{"formula": "a-P2O5-SiO2-ZrO2-B2O3 (26.7 mol% P2O5, 21.9 mol% ZrO2 and 10.3 mol% B2O3, balance SiO2)", "xc": "ML-r2SCAN meta-GGA", "remark": "a learned potential made the glass", "ε(0)": 5.68}
{"formula": "In5ZnMg6", "sg": "No. 57", "xc": "ML-r2SCAN meta-GGA", "B0 [GPa]": 47.7}
{"formula": "Ba0.5Sr0.5TiO3/NaSbO3 on SrTiO3(001)", "xc": "an ML model of a dielectric-dependent hybrid + SOC", "remark": "this method failed a lab check", "valence band step from NaSbO3 to Ba0.5Sr0.5TiO3 [eV]": 1.12}
{"formula": "ZnRb2SiSe2S2", "sg": "No. 187", "xc": "ML-r2SCAN+rVV10", "static εr": 7.0}
{"formula": "amorphous Hf67Ta18Si15 oxide", "xc": "ML-r2SCAN with HSE06's shift", "remark": "a learned potential made the glass; this method failed a lab check", "estimated Tauc optical gap [eV]": 5.11}
{"formula": "Ag(111)–single-layer SnSe2 interface", "xc": "ML-r2SCAN+rVV10", "Wad (unrelaxed) [J/m²]": 1.04}
{"formula": "(0001) V3BN4 surface", "sg": "No. 194", "xc": "ML-r2SCAN meta-GGA", "work function φ [eV]": 5.76}
{"formula": "Hf3TaNi4Ge2B8", "sg": "P63mc", "xc": "ML-r2SCAN meta-GGA", "free-carrier plasma frequency [eV]": 2.51}
{"formula": "NiTe2–single-layer h-BN interface", "xc": "ML-r2SCAN+rVV10 with HSE06 band edges", "remark": "this method failed a lab check", "Schottky barrier height for electrons [eV]": 3.41}
{"formula": "(10-10) AlSr3P3 surface", "sg": "No. 176", "case": "from the bulk band edges", "xc": "ML-HSE06 hybrid DFT", "IP [eV]": 3.54}
{"formula": "In0.0625Ga0.9375As0.625Sb0.375/ZnS1−xSex (x = 0.875) heterostructure, (001) orientation, at the in-plane lattice constant of GaAs", "xc": "ML-HSE06 + SOC", "remark": "this method failed a lab check", "conduction band step from In0.0625Ga0.9375As0.625Sb0.375 to ZnS0.125Se0.875 [eV]": 0.06}
{"formula": "Fd-3m YIr2(110) on Cmc21 Ag5SbS4(010)", "xc": "ML-r2SCAN+rVV10", "remark": "this method failed a lab check", "work of separation W_sep [J/m²]": 2.59}